Cu3Pt3S8 (No. 166)
functional: ML-DFT-r2SCAN
plasma energy: 1.71 eV

ZrTiZn2Rh4 (No. 63)
functional: ML-DFT-r2SCAN
plasma energy: 2.81 eV

ErCuSn (No. 189)
functional: ML-DFT-r2SCAN
plasma energy: 2.09 eV

Ca4AlNi5 (No. 123)
functional: ML-DFT-r2SCAN
plasma energy: 3.90 eV

BaCuRh2 (No. 65)
functional: ML-DFT-r2SCAN
plasma energy: 3.85 eV

Zr5Pt2Pb (Cmcm)
functional: ML-DFT-r2SCAN
plasma energy: 2.58 eV

Ca3Ni2Cu2As4 (No. 164)
functional: ML-DFT-r2SCAN
plasma energy: 3.30 eV

Sr2Si5Ni4 (No. 69)
functional: ML-DFT-r2SCAN
plasma energy: 3.64 eV